Estimated by a model fitted to DFT

Calculations on Fm-3m Ir(100) on P4/mmm Sr2Nb5O9(001) with ML-estimated r²SCAN+rVV10 yield a work of separation of 2.58 J/m².
Calculations on cubic scandium monoselenide (100) with a Chevrel-phase Mo$_{3}$Te$_{4}$ (11$\bar{2}$0) overlayer with ML-estimated r²SCAN+rVV10 yield a work of separation of 0.68 J/m².
Calculations on Pnma Nb2C(201) on P63/mmc Nd(0001) with ML-estimated r²SCAN+rVV10 yield a work of separation of 3.12 J/m².
Calculations on tetragonal titanium aluminide (001) with a tetragonal yttrium disilicide (001) overlayer with ML-estimated r²SCAN+rVV10 yield a work of separation of 5.01 J/m².
With ML-estimated r²SCAN+rVV10, we obtain for B2 TbMg (100) with a hexagonal titanium (0001) overlayer a work of separation of 2.86 J/m².
Calculations on ZrSi2-type hafnium digermanide (021) with a rhombohedral antimony (0001) overlayer with ML-estimated r²SCAN+rVV10 yield a work of separation of 0.66 J/m².
With ML-estimated r²SCAN+rVV10, we obtain for cubic boron phosphide (100) with a half-Heusler HoNiSb (110) overlayer a work of separation of 2.4 J/m².
Calculations on F-43m NiMnSb(111) on P63/mmc Sc2O2S(0001) with ML-estimated r²SCAN+rVV10 (remark: this method failed a lab check: work of separation) yield a work of separation of 1.38 J/m².
Calculations on tetragonal rubidium tetrafluoroaluminate (001) with a hexagonal Ta$_{3}$AlC$_{2}$ (0001) overlayer with ML-estimated r²SCAN+rVV10 (remark: this method failed a lab check: work of separation) yield a work of separation of 0.4 J/m².
Calculations on L10 NbIr (101) with a C40 tantalum digermanide (0001) overlayer with ML-estimated r²SCAN+rVV10 yield a work of separation of 4.23 J/m².
Calculations on P63/mcm Zr5Al3C(0001) on P6/mmm HfB2(0001) with ML-estimated r²SCAN+rVV10 yield a work of separation of 5.44 J/m².
Calculations on the tugarinovite-structured molybdenum dioxide (010)–palladium (111) interface with ML-estimated r²SCAN+rVV10 (remark: this method has passed no lab check, and failed one on pairs that react) yield a work of separation of 1.31 J/m².
With ML-estimated r²SCAN+rVV10, we obtain for the orthorhombic perovskite-structured calcium titanate (100)–copper (001) interface (remark: this method failed a lab check: a work of adhesion's change between two substrates) a work of separation of 1.05 J/m².
With ML-estimated r²SCAN+rVV10, we obtain for skutterudite iridium triarsenide (110) with a cubic V$_{3}$Ge (110) overlayer (remark: this method failed a lab check: work of separation) a work of separation of 4.4 J/m².
With ML-estimated r²SCAN+rVV10, we obtain for monoclinic lanthanum disilicate (011) with a tetragonal Zr$_{3}$Si (110) overlayer (remark: this method failed a lab check: work of separation) a work of separation of 1.69 J/m².
Calculations on P2/c ZnWO4(111) on I41/amd ThSiO4(110) with ML-estimated r²SCAN+rVV10 yield a work of separation of 0.72 J/m².
Calculations on titanium disilicide (021) (Cmcm) with a hexagonal Hf$_{5}$Si$_{3}$ (10$\bar{1}$0) overlayer with ML-estimated r²SCAN+rVV10 yield a work of separation of 3.72 J/m².
Calculations on tetragonal barium peroxide (110) with a cubic cesium fluoride (100) overlayer with ML-estimated r²SCAN+rVV10 yield a work of separation of 0.59 J/m².
Calculations on tetragonal copper gallium telluride (110) with a β-Ta$_{2}$N (11$\bar{2}$$\bar{1}$) overlayer with ML-estimated r²SCAN+rVV10 (remark: this method failed a lab check: work of separation) yield a work of separation of 1.99 J/m².
Calculations on α-MoB (001) with a tetragonal niobium phosphide (001) overlayer with ML-estimated r²SCAN+rVV10 yield a work of separation of 4.64 J/m².
With ML-estimated r²SCAN+rVV10, we obtain for C2/m AlNbO4(001) on R-3 BaSnF6(11-20) a work of separation of 0.67 J/m².
With ML-estimated r²SCAN+rVV10, we obtain for Fe(110) on YTaO4(−111) (M′-fergusonite structure) (remark: this method failed a lab check: a work of adhesion's change between two substrates) a work of separation of 1.41 J/m².
Calculations on cubic YbHg (100) with a rock-salt neodymium antimonide (100) overlayer with ML-estimated r²SCAN+rVV10 yield a work of separation of 1.41 J/m².
With ML-estimated r²SCAN+rVV10, we obtain for orthorhombic yttrium orthoaluminate (001) with a tetragonal MnGa (001) overlayer (remark: this method failed a lab check: work of separation) a work of separation of 1.58 J/m².
Calculations on I41md NbAs(101) on Fm-3m Fe3Si(111) with ML-estimated r²SCAN+rVV10 yield a work of separation of 3.62 J/m².
Calculations on Zn(0001) on Sn-ended Zr2SnC(0001) (211 MAX structure) with ML-estimated r²SCAN+rVV10 (remark: this method has passed no lab check, and failed one on pairs that react) yield a work of separation of 1.39 J/m².
Calculations on Pm-3m ZrRh3(110) on Fm-3m Na2O(110) with ML-estimated r²SCAN+rVV10 (remark: this method failed a lab check: work of separation) yield a work of separation of 2.7 J/m².
Calculations on tetragonal magnesium fluoride (100) with a cubic yttrium monoselenide (100) overlayer with ML-estimated r²SCAN+rVV10 (remark: this method failed a lab check: work of separation) yield a work of separation of 0.44 J/m².
With ML-estimated r²SCAN+rVV10, we obtain for cubic Ba$_{3}$SnO (100) with a cubic NiMnSb (100) overlayer a work of separation of 1.93 J/m².
With ML-estimated r²SCAN+rVV10, we obtain for hexagonal niobium gallium carbide (0001) with a hexagonal molybdenum monocarbide (11$\bar{2}$0) overlayer a work of separation of 5.04 J/m².
With ML-estimated r²SCAN+rVV10, we obtain for spinel magnesium scandium sulfide (100) with a tetragonal Bi$_{2}$OS$_{2}$ (001) overlayer a work of separation of 0.55 J/m².
With ML-estimated r²SCAN+rVV10, we obtain for the wurtzite-structured zinc oxide (10$\bar{1}$0)–vanadium (110) interface (remark: this method failed a lab check: a work of adhesion's change between two substrates) a work of separation of 2.7 J/m².